Surrogate-model predictions

At the ML-estimated r2SCAN+rVV10 level, the B2 TiTc(100)/tetragonal V8N(100) interface shows a work of separation of 5.9 J/m².

At the ML-estimated r2SCAN+rVV10 level, the cubic YB6(111)/orthorhombic Ag2SeO4(001) interface (remark: this method failed a lab check: work of separation) shows a work of separation of 1.7 J/m².

According to ML-estimated r2SCAN+rVV10, the B20 PdGa(100)/monoclinic TiS3(10-1) interface (remark: this method failed a lab check: work of separation) has a work of separation of 0.9 J/m².

At the ML-estimated r2SCAN+rVV10 level, the α2-Ti3Al(0001)/orthorhombic CsCuO(110) interface (remark: this method failed a lab check: work of separation) shows a work of separation of 0.7 J/m².

According to ML-estimated r2SCAN+rVV10, the orthorhombic Nb5B6(010)/cubic ZrB12(100) interface has a work of separation of 4.3 J/m².

At the ML-estimated r2SCAN+rVV10 level, Fm-3m Rh(110) on Immm Nb3B4(001) shows a work of separation of 5.3 J/m².

At the ML-estimated r2SCAN+rVV10 level, the cubic LaSe(100)/α-Ta(110) interface shows a work of separation of 2 J/m².

At the ML-estimated r2SCAN+rVV10 level, the face-centered cubic Ag(110)/rhombohedral NaYS2(0001) interface (remark: this method failed a lab check: work of separation) shows a work of separation of 0.6 J/m².

According to ML-estimated r2SCAN+rVV10, P63/mmc Re(0001) on Pm-3m SrTl(111) has a work of separation of 2.3 J/m².

According to ML-estimated r2SCAN+rVV10, MoB2(10−14) covered by Al(111) (remark: this method has passed no lab check, and failed one on pairs that react) has a work of separation of 2.7 J/m².

At the ML-estimated r2SCAN+rVV10 level, the tetragonal TeO2(110)/tetragonal CuAlS2(110) interface shows a work of separation of 0.7 J/m².

According to ML-estimated r2SCAN+rVV10, the hexagonal TaSi2(0001)/tetragonal TiAl(110) interface has a work of separation of 4.1 J/m².

According to ML-estimated r2SCAN+rVV10, the β-PbF2(111)/orthorhombic Y3TaO7(110) interface has a work of separation of 1.4 J/m².

At the ML-estimated r2SCAN+rVV10 level, the tetragonal Sr2TiO4(001)/cubic Si(110) interface shows a work of separation of 1.3 J/m².

According to ML-estimated r2SCAN+rVV10, the cubic MgPd(111)/tetragonal NbP(101) interface has a work of separation of 2.7 J/m².

At the ML-estimated r2SCAN+rVV10 level, the cubic Cs2SnCl6(100)/cubic SnTe(100) interface shows a work of separation of 0.2 J/m².

According to ML-estimated r2SCAN+rVV10, the fcc Ac(111)/α-Al(111) interface has a work of separation of 2 J/m².

According to ML-estimated r2SCAN+rVV10, the cubic FeS2(100)/cubic Cu3TaS4(100) interface has a work of separation of 1 J/m².

At the ML-estimated r2SCAN+rVV10 level, B-terminated MgB2(0001) covered by Mo(110) (remark: this method has passed no lab check, and failed one on pairs that react) shows a work of separation of 6.2 J/m².

At the ML-estimated r2SCAN+rVV10 level, P-31m Ta2N(11-2-1) on Fm-3m Ir(111) shows a work of separation of 5.3 J/m².

At the ML-estimated r2SCAN+rVV10 level, the tetragonal VNi3(101)/hexagonal GaS(0001) interface (remark: this method failed a lab check: work of separation) shows a work of separation of 1.6 J/m².

According to ML-estimated r2SCAN+rVV10, the cubic TmAu(110)/rhombohedral GaF3(10-14) interface (remark: this method failed a lab check: work of separation) has a work of separation of 2.4 J/m².

At the ML-estimated r2SCAN+rVV10 level, the cubic TbHg(111)/hexagonal Ti(10-11) interface shows a work of separation of 3 J/m².

According to ML-estimated r2SCAN+rVV10, Au(001) on Sr2TiO4(001) (K2NiF4 structure) (remark: this method failed a lab check: a work of adhesion's change between two substrates) has a work of separation of 0.9 J/m².

According to ML-estimated r2SCAN+rVV10, the tetragonal ZrH2(101)/monoclinic SrAl4O7(110) interface (remark: this method failed a lab check: work of separation) has a work of separation of 1.5 J/m².

At the ML-estimated r2SCAN+rVV10 level, the orthorhombic Bi2SiO5(100)/tetragonal ZnGa2Se4(100) interface shows a work of separation of 0.8 J/m².

At the ML-estimated r2SCAN+rVV10 level, Fm-3m PrH2(110) on Im-3m W(110) shows a work of separation of 2.6 J/m².

At the ML-estimated r2SCAN+rVV10 level, the cubic YPd3(110)/fcc Cu(100) interface shows a work of separation of 3.2 J/m².

According to ML-estimated r2SCAN+rVV10, the hexagonal AuSn(10-10)/monoclinic Nb2Se(001) interface has a work of separation of 1 J/m².

At the ML-estimated r2SCAN+rVV10 level, Fm-3m PaN(100) on Im-3m Li(111) shows a work of separation of 1.4 J/m².

According to ML-estimated r2SCAN+rVV10, Cmcm SrSn(001) on P-6m2 MoP(10-10) has a work of separation of 1.6 J/m².

At the ML-estimated r2SCAN+rVV10 level, GaPO4(01−12) covered by Ca(111) (remark: this method failed a lab check: a work of adhesion's change between two substrates) shows a work of separation of 2.5 J/m².